Rough figures, taken from calculations and perturbed at random.

What does approximate HSE give for the transition level below conduction band (+2/0) of a selenium divacancy (V(Se)–V(Se)) in zincblende ZnSe? about 0.97 eV.
Density functional theory with approximate HSE puts the transition level below conduction band (+1/0) for an Y vacancy (V(Y)) in cubic Y2O3 (remark: the host may rearrange around v_Y(+1)) at 4.77 eV.
Approximate HSE puts the transition level below conduction band (0/-2) for a Ta–Cl defect pair (Ta(Zr)–Cl(O)) in monoclinic ZrO2 (#14) at about 0.46 eV.
Result for Ti on Mg's site next to interstitial H in MgO (Fm-3m), approximate HSE level, transition level below conduction band (+2/+1): 3.04 eV.
Within approximate HSE, the transition level below conduction band (+1/0) for a complex of a Si vacancy and substitutional vanadium on the Si site in 4H-SiC (remark: vanadium_Si–v_Si(+1) can rearrange into a lower defect; vanadium_Si–v_Si(0) can rearrange into a lower defect; vanadium_Si–v_Si can rearrange into a lower defect) comes to about 2.80 eV.
For Al on Si's site next to Si on N's site in β-Si3N4 (P63/m), the transition level below conduction band (0/-2) expected from approximate HSE is about 1.84 eV.
For interstitial H next to interstitial O in α-quartz SiO2 (P3221) (remark: H_i–O_i(-3) may not be converged; at or just beyond a band edge in HSE06), approximate HSE gives the transition level below conduction band (-1/-3) as -0.29 eV.
Approximate HSE transition level below conduction band (+3/+2) for a N–Ti defect pair (N(i)–Ti(Hf)) in monoclinic HfO2 (#14) (remark: Ti_Hf–N_i can rearrange into a lower defect): about 3.95 eV.
In approximate HSE, the transition level below conduction band (+3/+1) associated with a vacancy of O next to interstitial H in alpha-Al2O3 (R-3c) (remark: the atom fills the vacancy) is about 6.20 eV.
The transition level below conduction band (0/-1) obtained with approximate HSE for a Mn–Mg defect pair (Mn(Ga)–Mg(Ga)) in wurtzite GaN is 2.2 eV.
The approximate HSE prediction for the transition level below conduction band (+2/+1) of a S–N defect pair (S(C)–N(C)) in C (#227) is 4.10 eV.
[approximate HSE] The transition level below conduction band (-2/-3) for a W–Ba defect pair (W(Hf)–Ba(Hf)) in baddeleyite-type HfO2 (remark: some electrons of Ba_Hf–W_Hf(-3) may be the host's own) is 0.24 eV.
The approximate HSE value of the transition level below conduction band (0/-1) for Mg on C's site next to P on C's site in C (Fd-3m) is about 2.05 eV.
Approximate HSE | a H–Mg defect pair (H(i)–Mg(Ti)) in rutile TiO2 (remark: sensitive to the host's soft mode; the host may rearrange around Mg_Ti–H_i(+1)) | transition level below conduction band (+1/-1) | about 2.9 eV
Turning to a Si–Ca defect pair (Si(Ga)–Ca(Ga)) in beta-Ga2O3 (#12), the approximate HSE transition level below conduction band (+1/0) amounts to about 3.4 eV.
For an O–Ti defect pair (O(i)–Ti(Ga)) in monoclinic Ga2O3, we find the approximate HSE transition level below conduction band (+2/+1) to be 3.32 eV.
The transition level below conduction band (-1/-2) that approximate HSE assigns to B on Al's site next to Li on Al's site in wurtzite AlN (P63mc) is 3.42 eV.
